Crystal, Space group, Method, Remark, Result
cubic Th7Ge2S6, Fm-3m, ML-DFT-r2SCAN, -, plasma frequency 3.71 eV
crystalline Ti3MoN4/a-HfO2 gate stack, -, ML-DFT-r2SCAN, a learned potential made the glass, work of adhesion Wad for rigid separation 1.86 J m-2
Re (0001) on top of Zr-terminated SrZrO3 (010), -, ML-r²SCAN+rVV10, this method failed a lab check, interfacial cleavage energy 1.59 J m-2
orthorhombic Mg3Pd7Cu4(010) slab, Cmmm, ML-DFT-r2SCAN, -, surface formation energy 1.51 J m-2